# Values estimated by a neural network for possibly hypothetical materials (not calculations)

1. AlIrF6 (R-3, rhombohedral): ML-r2SCAN and HSE06 static dielectric constant 4.48
2. CsK2V3Ag6O12 (P-1, triclinic): ML-r2SCAN static dielectric constant 9.2
3. ordered Sc0.5Ga0.5N (P63mc, hexagonal): ML-HSEsol static dielectric constant 13.2
4. Ba3Sn2S7 (P21/c, monoclinic): ML-r2SCAN and r2SCAN+rVV10 static dielectric constant 12.4